Estimates for ideal, clean interfaces

surrogate r2SCAN+rVV10 predicts that Ni$_{2}$B (112) (CuAl2 type) with a Ta (110) overlayer (remark: this method has passed no lab check, and failed one on pairs that react) has an interfacial work of separation of 5.06 J m⁻². surrogate r2SCAN+rVV10 predicts that BN (0001) (layered boron nitride structure) with an In (101) overlayer (remark: this method failed its lab check) has an interfacial work of separation of 0.27 J m⁻². surrogate r2SCAN+rVV10 gives Pm$\bar{3}$m ScPt (111) grown on R$\bar{3}$m Sr$_{3}$V$_{2}$O$_{8}$ (0001) (remark: this method failed a lab check: work of separation) an interfacial work of separation of 1.35 J m⁻². surrogate r2SCAN+rVV10 predicts that Pnma TiSi(110) on Fm-3m KI(100) (remark: this method failed a lab check: work of separation) has an interfacial work of separation of 0.54 J m⁻². surrogate r2SCAN+rVV10 predicts that Pm$\bar{3}$m BaSnO$_{3}$ (100) grown on P$\bar{4}$2$_{1}$m BaTe$_{3}$ (001) has an interfacial work of separation of 0.37 J m⁻². surrogate r2SCAN+rVV10 predicts that I4/mmm In(110) on Pm-3m HfIr3(100) has an interfacial work of separation of 3.6 J m⁻². surrogate r2SCAN+rVV10 gives I4/m Ti$_{5}$Se$_{4}$ (100) grown on Pm$\bar{3}$m TbZn (110) an interfacial work of separation of 1.78 J m⁻². surrogate r2SCAN+rVV10 predicts that Ta$_{2}$Si (112) (CuAl2 type) with a TiN (001) overlayer (remark: this method has passed no lab check, and failed one on pairs that react) has an interfacial work of separation of 2.74 J m⁻². surrogate r2SCAN+rVV10 predicts that R$\bar{3}$m MoB$_{2}$ (10$\bar{1}$4) grown on Fm$\bar{3}$m Al (111) has an interfacial work of separation of 2.58 J m⁻². surrogate r2SCAN+rVV10 predicts that Fm-3m HfC(100) on R-3 SbI3(10-11) (remark: this method failed a lab check: work of separation) has an interfacial work of separation of 0.57 J m⁻². surrogate r2SCAN+rVV10 gives I-42m V3S(101) on Cmce Ga(100) an interfacial work of separation of 2.38 J m⁻². surrogate r2SCAN+rVV10 predicts that P2$_{1}$/m TaSe$_{3}$ (001) grown on P$\bar{4}$3m Cu$_{3}$TaSe$_{4}$ (110) (remark: this method failed a lab check: work of separation) has an interfacial work of separation of 0.46 J m⁻². surrogate r2SCAN+rVV10 predicts that P4/mbm Nb3B2(111) on P63/mmc Re(0001) has an interfacial work of separation of 5.26 J m⁻². surrogate r2SCAN+rVV10 gives P6$_{3}$/mmc Mg (0001) grown on Fm$\bar{3}$m Ag (111) an interfacial work of separation of 1.81 J m⁻². surrogate r2SCAN+rVV10 predicts that P$\bar{3}$m1 Sc$_{2}$C (01$\bar{1}$1) grown on I4/mmm HfH$_{2}$ (112) has an interfacial work of separation of 2.57 J m⁻². surrogate r2SCAN+rVV10 gives P4mm BaTiO3(100) on P63/mmc CuScO2(11-20) an interfacial work of separation of 1.7 J m⁻².